Surrogate-model predictions

RbErS2 (10-14) on a BaCu2S2 (001) substrate; ML-r2SCAN+rVV10; work of separation: 1.4 J/m²
Co2MnSi (110) on a ScNi2 (110) substrate; ML-r2SCAN+rVV10; work of separation: 4.04 J/m²
Si (100) on a ZnSb (001) substrate; ML-r2SCAN+rVV10; work of separation: 1.34 J/m²
ε-GaSe (0001) on a CaCrO4 (100) substrate; ML-r2SCAN+rVV10; work of separation: 0.3 J/m²
cubic CdS (110) on a BaPdS2 (110) substrate; ML-r2SCAN+rVV10; work of separation: 0.59 J/m²
Sc(0001) on Ti-ended CaTiO3(010) (orthorhombic perovskite structure); ML-r2SCAN+rVV10 (remark: this method failed a lab check: a work of adhesion's change between two substrates); work of separation: 2.92 J/m²
WC (10-10) on a Ni3Se2 (01-12) substrate; ML-r2SCAN+rVV10; work of separation: 1.68 J/m²
I41/a BaWO4(001) on Pnnm FeP2(101); ML-r2SCAN+rVV10; work of separation: 0.78 J/m²
InAs (110) on a ScNiBi (110) substrate; ML-r2SCAN+rVV10; work of separation: 1.83 J/m²
Cmcm CaAg(010) on Pm-3m MgAu(110); ML-r2SCAN+rVV10; work of separation: 1.53 J/m²
PtTe (0001) on a SrGeTeO6 (11-20) substrate; ML-r2SCAN+rVV10 (remark: this method failed a lab check: work of separation); work of separation: 0.7 J/m²
WSi2 (101) on a La2BiO2 (101) substrate; ML-r2SCAN+rVV10; work of separation: 1.47 J/m²
NbO (110) on a FeAl3Si2 (001) substrate; ML-r2SCAN+rVV10; work of separation: 2.4 J/m²
Al (111) on a CaCd2Sb2 (0001) substrate; ML-r2SCAN+rVV10 (remark: this method failed a lab check: work of separation); work of separation: 0.9 J/m²
Cmcm ScSi(010) on Pnma BaCl2(001); ML-r2SCAN+rVV10 (remark: this method failed a lab check: work of separation); work of separation: 0.66 J/m²
ε-GaSe (0001) on a Nd2O3 (0001) substrate; ML-r2SCAN+rVV10; work of separation: 0.38 J/m²
RuSi (110) on a NdPdBi (100) substrate; ML-r2SCAN+rVV10; work of separation: 2.3 J/m²
ZrN (100) on a RuAl (100) substrate; ML-r2SCAN+rVV10; work of separation: 4.08 J/m²
Ta2O5 (110) on a GaF3 (01-12) substrate; ML-r2SCAN+rVV10; work of separation: 0.68 J/m²
LaRh2 (110) on a NdGaO3 (100) substrate; ML-r2SCAN+rVV10 (remark: this method failed a lab check: work of separation); work of separation: 2.23 J/m²
WC (10-10) on a Cu2CdGeTe4 (001) substrate; ML-r2SCAN+rVV10 (remark: this method failed a lab check: work of separation); work of separation: 1.11 J/m²
P63/mmc Be(10-10) on P63/m LaBr3(11-20); ML-r2SCAN+rVV10 (remark: this method failed a lab check: work of separation); work of separation: 0.39 J/m²
Li (110) on a ZrSi2 (021) substrate; ML-r2SCAN+rVV10; work of separation: 1.98 J/m²
P63/mmc MoS2(0001) on I41/a AgTcO4(001); ML-r2SCAN+rVV10; work of separation: 0.32 J/m²
TiSi2 (001) (Cmcm) on an Y2BiO2 (001) substrate; ML-r2SCAN+rVV10; work of separation: 2.15 J/m²
CoSb3 (110) on a ZnTe (110) substrate; ML-r2SCAN+rVV10; work of separation: 0.87 J/m²
PtGe2 (010) on an Yb (110) substrate; ML-r2SCAN+rVV10; work of separation: 2.34 J/m²
Nb (111) on an YP (100) substrate; ML-r2SCAN+rVV10; work of separation: 2.24 J/m²
P63/mmc Lu(0001) on P-3m1 Ti2O(01-11); ML-r2SCAN+rVV10; work of separation: 2.54 J/m²
IrGe (001) on a K2PtCl4 (100) substrate; ML-r2SCAN+rVV10 (remark: this method failed a lab check: work of separation); work of separation: 0.35 J/m²
Cr2AlC (10-10) on a Tc (10-10) substrate; ML-r2SCAN+rVV10; work of separation: 3.11 J/m²
Aea2 Si2CN4(100) on Fm-3m Rb2Se(111); ML-r2SCAN+rVV10; work of separation: 0.33 J/m²